Surrogate-model predictions

hexagonal Ta3AlC2(0001) on top of tetragonal Sm2O2Te(103) by surrogate r²SCAN+rVV10 (remark: this method failed a lab check: work of separation) => work of separation 2.2 J/m²
La(001) deposited on Ga-terminated Ti2GaC(0001) by surrogate r²SCAN+rVV10 (remark: this method has passed no lab check, and failed one on pairs that react) => work of separation 2.4 J/m²
face-centered cubic Pb(111) on top of cubic TaN(100) by surrogate r²SCAN+rVV10 => work of separation 1.1 J/m²
Fd-3m MgCu2(111) on P-3m1 CaCd2Sb2(10-11) by surrogate r²SCAN+rVV10 (remark: this method failed a lab check: work of separation) => work of separation 1.5 J/m²
orthorhombic V2B3(010) on top of B1 ErAs(100) by surrogate r²SCAN+rVV10 => work of separation 3.1 J/m²
rhombohedral Ti8C5(0001) on top of cubic Laves phase LuIr2(111) by surrogate r²SCAN+rVV10 => work of separation 5.6 J/m²
Pmmn Ag3Sn(100) on I4/mmm Hf3Te2(001) by surrogate r²SCAN+rVV10 => work of separation 0.6 J/m²
tetragonal FeNi(101) on top of cubic CoSi(100) by surrogate r²SCAN+rVV10 => work of separation 4.1 J/m²
B1 CdO(100) on top of cubic C(100) by surrogate r²SCAN+rVV10 => work of separation 3.2 J/m²
cubic Si(100) on top of cubic RuS2(100) by surrogate r²SCAN+rVV10 => work of separation 1.8 J/m²
trigonal Ni2In3(10-10) on top of hexagonal LaCu2(10-11) by surrogate r²SCAN+rVV10 => work of separation 2.4 J/m²
orthorhombic PtSi(101) on top of orthorhombic Cs2Se3(110) by surrogate r²SCAN+rVV10 (remark: this method failed a lab check: work of separation) => work of separation 0.9 J/m²
Os(0001) deposited on WSi2(001) by surrogate r²SCAN+rVV10 (remark: this method has passed no lab check, and failed one on pairs that react) => work of separation 4.7 J/m²
FeB-type TiB(101) on top of monoclinic AlNbO4(001) by surrogate r²SCAN+rVV10 (remark: this method failed a lab check: work of separation) => work of separation 2 J/m²
orthorhombic Mo2C(101) on top of cubic CoGa(111) by surrogate r²SCAN+rVV10 => work of separation 4.8 J/m²
hexagonal YCu5(0001) on top of body-centered cubic Na(111) by surrogate r²SCAN+rVV10 => work of separation 1.4 J/m²
cubic HfRu(111) on top of cubic TiRu(111) by surrogate r²SCAN+rVV10 => work of separation 6.7 J/m²
V(110) deposited on Li2SiO3(100) by surrogate r²SCAN+rVV10 (remark: this method failed a lab check: a work of adhesion's change between two substrates) => work of separation 0.9 J/m²
tetragonal NbTe4(100) on top of cubic LaMg(110) by surrogate r²SCAN+rVV10 => work of separation 1.9 J/m²
cubic SrTiO3(100) on top of rhombohedral NaTmS2(10-14) by surrogate r²SCAN+rVV10 => work of separation 1.7 J/m²
Pm-3m ErMg(110) on P63/mmc Ta2GaC(0001) by surrogate r²SCAN+rVV10 => work of separation 3.4 J/m²
Fd-3m LaNi2(100) on P41212 SiO2(001) by surrogate r²SCAN+rVV10 (remark: this method failed a lab check: work of separation) => work of separation 4.1 J/m²
body-centered cubic Na(110) on top of rhombohedral Al2O3(0001) by surrogate r²SCAN+rVV10 (remark: this method failed a lab check: work of separation) => work of separation 1.3 J/m²
cubic Laves phase LuIr2(111) on top of face-centered cubic Al(111) by surrogate r²SCAN+rVV10 => work of separation 4.1 J/m²
β-DyH2(110) on top of cubic ZrN(100) by surrogate r²SCAN+rVV10 => work of separation 1.6 J/m²
cubic Nb3Sn(111) on top of cubic SnTe(111) by surrogate r²SCAN+rVV10 (remark: this method failed a lab check: work of separation) => work of separation 2.2 J/m²
tetragonal TiAl3(112) on top of hexagonal ZnO(11-20) by surrogate r²SCAN+rVV10 (remark: this method failed a lab check: work of separation) => work of separation 2.4 J/m²
orthorhombic RuB2(001) on top of orthorhombic Ru2Si(001) by surrogate r²SCAN+rVV10 => work of separation 4.3 J/m²
Ir(001) deposited on N-terminated Ti3AlN(001) by surrogate r²SCAN+rVV10 (remark: this method has passed no lab check, and failed one on pairs that react) => work of separation 5 J/m²
cubic Fe4N(111) on top of rhombohedral CaMgC2O6(10-14) by surrogate r²SCAN+rVV10 (remark: this method failed a lab check: work of separation) => work of separation 0.8 J/m²
rhombohedral Ni3S2(01-12) on top of rhombohedral Pd20Te7(01-12) by surrogate r²SCAN+rVV10 => work of separation 2.1 J/m²
cubic V3Ge(100) on top of rhombohedral LiRhO2(10-14) by surrogate r²SCAN+rVV10 (remark: this method failed a lab check: work of separation) => work of separation 3.3 J/m²